Surrogate-model predictions

1. ZrO2 (P21/c), vanadium migration by the interstitial mechanism, monoclinic, charge +5: surrogate DFT-r2SCAN migration barrier 2.04 eV
2. garnet YAG, migration of the S$_{\mathrm{O}}$–V$_{\mathrm{O}}$ pair, neutral: estimated DFT-r2SCAN migration barrier 3.82 eV
3. gallium phosphide (GaP), Hf diffusing interstitially, +1 charge state: surrogate DFT-HSE06 migration barrier 1.9 eV
4. diamond-cubic carbon, Cr diffusing interstitially, neutral: ML-predicted DFT-r2SCAN migration barrier 2.66 eV
5. gallium antimonide (GaSb), vanadium diffusing interstitially, +2 charge state: ML-estimated DFT-r2SCAN migration barrier 1.24 eV
6. rhombohedral lithium tantalate, Si diffusing interstitially, +2 charge state: ML-DFT-HSE06 migration barrier 1.51 eV
7. germanium (Ge), Ga diffusing interstitially, -1 charge state: estimated DFT-r2SCAN migration barrier 0.81 eV
8. Al2O3 (R-3c), Sb migration by the interstitial mechanism, corundum, charge +1: surrogate DFT-HSE06 migration barrier 1.87 eV
9. 4H-silicon carbide, migration of the Cr$_{\mathrm{C}}$–V$_{\mathrm{C}}$ pair, +1 charge state: estimated DFT-r2SCAN migration barrier 5.4 eV
10. zinc blende boron nitride, migration of the K$_{\mathrm{B}}$–V$_{\mathrm{B}}$ pair, -5 charge state: estimated DFT-r2SCAN migration barrier 3.49 eV
11. α-quartz silica, Al diffusing interstitially, neutral: ML-estimated DFT-HSE06 migration barrier 0.87 eV
12. ordered zinc blende SiGe, Mn diffusing interstitially, -1 charge state: estimated DFT-r2SCAN migration barrier 0.74 eV